Machine-learning estimates, not calculations

formula; symmetry; system; functional; remark; result
gallium arsenide (GaAs); -; Li–N complex (Li_i–N_i); ML-predicted HSE; -; binding energy Eb (positive means attraction) for Li_i[1+] + N_i[1-] ⇌ (Li_i–N_i)[0] 0.89 eV
4H-SiC; P6_3mc; Ga–Mn complex (Ga_C–Mn_i); ML-HSE; shallow levels aren't counted; (2+/1+) CTL below the CBM 2.16 eV
TaN; P-6m2; La migration by the vacancy mechanism, WC-type, on N's site, paired with a vacancy of N; surrogate r²SCAN; -; migration barrier 4.65 eV
monoclinic HfO2; P21/c; Y on Hf's site next to interstitial Li; estimated HSE; -; binding energy Eb (positive means attraction) for Y_Hf[1-] + Li_i[1+] ⇌ (Y_Hf–Li_i)[0] 0.32 eV
sinoite (Si2N2O); -; In–S complex (In_Si–S_N); estimated HSE; -; binding energy Eb (positive means attraction) for neutral defects 5.63 eV
Si; -; Ag-vacancy complex (Ag_Si–V_Si); estimated HSE; -; binding energy Eb (positive means attraction) for Ag_Si[1+] + V_Si[0] ⇌ (Ag_Si–V_Si)[1+] 3.01 eV
corundum (Al2O3); -; Be–C complex (Be_Al–C_Al); surrogate HSE; -; binding energy Eb (positive means attraction) for Be_Al[1+] + C_Al[2+] ⇌ (Be_Al–C_Al)[3+] 0.58 eV
monoclinic Ga2O3; -; Mo–N complex (Mo_Ga–N_i); ML-predicted HSE; shallow levels aren't counted; (1+/0) CTL above the VBM 2.65 eV
hexagonal La2O3; P-3m1; Sr on La's site next to interstitial Fe; ML-predicted HSE; shallow levels aren't counted; (0/1-) CTL above the VBM 3.63 eV
aluminum nitride (AlN); -; B–Re complex (B_Al–Re_Al); estimated HSE; shallow levels aren't counted; (1-/2-) CTL below the CBM 0.07 eV
rutile (TiO2); -; F–Zn complex (F_O–Zn_Ti); ML-HSE; -; binding energy Eb (positive means attraction) for F_O[1+] + Zn_Ti[0] ⇌ (F_O–Zn_Ti)[1+] 0.27 eV
Ge; -; B–Be complex (B_Ge–Be_i); ML-predicted HSE; shallow levels aren't counted; (1+/1-) CTL above the VBM 0.56 eV
wurtzite GaN; P63mc; Cl on N's site next to Na on Ga's site; estimated HSE; -; binding energy Eb (positive means attraction) for EF at the CBM 2.21 eV
ZrO2; P42/nmc; Mn migration by the interstitial mechanism, tetragonal, charge 0; estimated HSE; -; migration barrier 1.65 eV
quartz-type GeO2; -; Mg–Y complex (Mg_Ge–Y_Ge); ML-estimated HSE; shallow levels aren't counted; (0/1-) CTL below the CBM 3.12 eV
InGaAs2; P-4m2; Hf migration by the interstitial mechanism, ordered zinc-blende, charge +1; estimated r²SCAN; -; migration barrier 1.32 eV
zinc oxide (ZnO); -; Na–Na complex (Na_Zn–Na_Zn); estimated HSE; -; binding energy Eb (positive means attraction) for neutral defects -0.07 eV
fluorite-type CaF2; -; interstitial Zr diffusion, q=+2; ML-estimated r²SCAN; -; migration barrier 2.12 eV
monoclinic ordered Hf0.5Zr0.5O2; Pc; Ba–W complex (Ba_Hf–W_Hf), an ordered alloy; ML-HSE; shallow levels aren't counted; (5-/6-) CTL above the VBM 5.52 eV
cubic Y2O3; Ia-3; complex of a F substitutional on O and a vanadium interstitial; estimated HSE; shallow levels aren't counted; (0/1-) CTL above the VBM 4.96 eV
cubic Sc2O3; Ia-3; Sc–Cl complex (Sc_O–Cl_i); surrogate HSE; shallow levels aren't counted; (2+/1+) CTL above the VBM 3.6 eV
2H-WS2; P6_3/mmc; F–C complex (F_S–C_i); estimated HSE; -; binding energy Eb (positive means attraction) for neutral defects 1.72 eV
tetragonal SnO; -; interstitial Cr diffusion, q=+1; ML-estimated HSE; -; migration barrier 0.62 eV
indium phosphide (InP); -; Ga–O complex (Ga_In–O_P); ML-predicted HSE; -; binding energy Eb (positive means attraction) for Ga_In[0] + O_P[1+] ⇌ (Ga_In–O_P)[1+] 0.2 eV